Machine-learned estimates follow: all values approximate what the named method would give, and none is a calculation or measurement. Some random noise has been added.

Estimated neutral-pair binding energy for an adsorbed zirconium atom adjacent to the V_Se defect in WSe₂ monolayer (surrogate hybrid DFT (HSE06)): about 2.87 eV.
Checked the surrogate hybrid DFT (HSE06) E_bind (> 0 is attractive) for neutral defects for Co on Ga's site next to Y on Ga's site in zinc-blende GaAs (F-43m) and got 0.29 eV.
For the binding energy for neutral pair from neutral constituents (positive = bound) of the vacancy–Ru complex (V_{Ge}–Ru_{Ge}) in α-quartz germanium dioxide (P3121), surrogate hybrid DFT (HSE06) yields 3.4 eV.
Entry for Re on Ge's site next to interstitial Au in zinc-blende SiGe (F-43m, an ordered alloy): surrogate hybrid DFT (HSE06) binding energy (neutral pair from neutral constituents, energy released on pairing) = 1.3 eV.
The entry for WS₂ monolayer with the Se_S substitutional defect sitting right next to an extra lithium atom on the monolayer (remark: all defects neutral) records the surrogate hybrid DFT (HSE06) pairwise binding energy as 0.6 eV.
For a system consisting of tin substituting for Si where Zr₃Cu₄Si₂ meets Si(110) (remark: an idealized interface), the surrogate DFT (r2SCAN) bulk-to-interface segregation energy is -0.8 eV.
The surrogate hybrid DFT (HSE06) value of the Eb (positive = bound) for neutral pair from neutral constituents for the H-Co pair (H_{O}–Co_{i}) in monoclinic hafnium dioxide (P2_1/c) is about 2.7 eV.
Going by surrogate hybrid DFT (HSE06), the binding energy (> 0 is attractive) for neutral defects for a defect pair of nitrogen in an interstitial position and vanadium in an interstitial position in monoclinic zirconium dioxide (P2$_{1}$/c, #14) should be about 4.87 eV.
The entry for the As_O–Y_Zn complex in zinc oxide records the surrogate hybrid DFT (HSE06) association energy for neutral pair from neutral constituents (positive if bound) as 1.2 eV.
The binding energy (positive if they attract) (between neutral defects) obtained with surrogate hybrid DFT (HSE06) for a pair made of Co on the Al site and Bi on the La site in rhombohedral perovskite lanthanum aluminate is 0.9 eV.
Going by surrogate DFT (r2SCAN), the best-site segregation energy for interstitial platinum at the interface of Si(001) with an overlayer of amorphous Tb₂O₃ (remark: an idealized interface; a learned potential made the glass) should be -1.9 eV.
Question: For the W_{In}-Se_{P} associate in zinc-blende InP (#216), what is the binding energy of the complex for neutral defects (energy cost of separating the pair) in surrogate hybrid DFT (HSE06)? Answer: 0.0 eV.
Result for a pair made of a manganese interstitial and arsenic incorporated on the cerium sublattice in ceria (CeO<sub>2</sub>), surrogate hybrid DFT (HSE06) level, complex binding energy (neutral pair from neutral constituents, > 0 is attractive): 3.4 eV.
Estimated binding energy (positive if they attract) (between neutral defects) for the boron–gold complex (B_i–Au_Si) in zinc blende SiGe (F-43m, alloy in an ordered configuration) (surrogate hybrid DFT (HSE06)): about 2.1 eV.
The predicted neutral-interstitial binding energy for one lithium atom in an interstitial position held at a vacancy decorated with three Be on adjacent substitutional sites in Si-I, using surrogate hybrid DFT (HSE06), is about 1.8 eV.
